Estimates for ideal, clean interfaces

Within estimated r2SCAN+rVV10, Fd-3m MgCu2(100) on Cmcm ScSi(010) is found to have a work of interfacial separation of 2.16 J m⁻².

Within estimated r2SCAN+rVV10, P4/mbm Nb3B2(100) on Pbcn Mo2C(111) is found to have a work of interfacial separation of 4.97 J m⁻².

Within estimated r2SCAN+rVV10, BaPd (010) (Cmcm)/GeS (100) (Pnma) (remark: this method failed a lab check: work of separation) is found to have a work of interfacial separation of 0.95 J m⁻².

P213 PdGa(110) on Fm-3m NbC(100) was studied in estimated r2SCAN+rVV10, where its work of interfacial separation equals 1.85 J m⁻².

Pm-3m NiAl(111) on P63/mmc Dy(0001) was studied in estimated r2SCAN+rVV10, where its work of interfacial separation equals 3.42 J m⁻².

Within estimated r2SCAN+rVV10, NdS (100) (Fm-3m)/TiN (100) (Fm-3m) is found to have a work of interfacial separation of 0.98 J m⁻².

AgAlS2 (110) (I-42d)/NdPO4 (010) (P21/c) was studied in estimated r2SCAN+rVV10, where its work of interfacial separation equals 0.94 J m⁻².

ScPt (110) (Pm-3m)/In2Si2O7 (010) (C2/m) was studied in estimated r2SCAN+rVV10 (remark: this method failed a lab check: work of separation), where its work of interfacial separation equals 2.76 J m⁻².

Cmcm CaAg(001) on Cmc21 BaZnF4(110) was studied in estimated r2SCAN+rVV10 (remark: this method failed a lab check: work of separation), where its work of interfacial separation equals 1.53 J m⁻².

Within estimated r2SCAN+rVV10, ZnTiO3 (10-14) (R-3)/Y2Si2O7 (110) (C2/m) is found to have a work of interfacial separation of 1.51 J m⁻².

Within estimated r2SCAN+rVV10, Pd3Sn (100) (Pm-3m)/InGaSb2 (001) (P-4m2) [zincblende (100)] (remark: this method failed a lab check: work of separation) is found to have a work of interfacial separation of 2.47 J m⁻².

Within estimated r2SCAN+rVV10, TaSb2 (10-1) (C2/m)/Bi3Se4 (0001) (R-3m) is found to have a work of interfacial separation of 0.69 J m⁻².